Surrogate-model predictions

{"formula": "4H-SiC", "sg": "P63mc", "case": "B on C's site next to interstitial F", "xc": "estimated HSE06", "remark": "shallow levels aren't counted", "transition level below conduction band (+1/0) [eV]": 2.27}